Estimated by a model fitted to DFT

* cubic PbS(100) deposited on cubic SrTiO3(110): ML-r²SCAN+rVV10 work of separation W_sep 0.68 J/m²
* P21/c As2Se3(010) on F-43m AlSb(110): ML-r²SCAN+rVV10 work of separation W_sep 0.47 J/m²
* hexagonal AlB2(10-12) deposited on cubic CrN(100): ML-r²SCAN+rVV10 (remark: this method failed a lab check: work of separation) work of separation W_sep 2.33 J/m²
* Pbca PdS2(001) on Ibam SiS2(010): ML-r²SCAN+rVV10 work of separation W_sep 0.28 J/m²
* P3121 BeF2(10-10) on P-3m1 CaMg2N2(10-11): ML-r²SCAN+rVV10 work of separation W_sep 0.95 J/m²
* cubic PtP2(110) deposited on cubic SiGe(110): ML-r²SCAN+rVV10 work of separation W_sep 2.53 J/m²
* F-43m GaAs(110) on Pnma SrHfO3(010): ML-r²SCAN+rVV10 work of separation W_sep 0.85 J/m²
* orthorhombic BaCO3(001) deposited on cubic LiBr(110): ML-r²SCAN+rVV10 work of separation W_sep 0.61 J/m²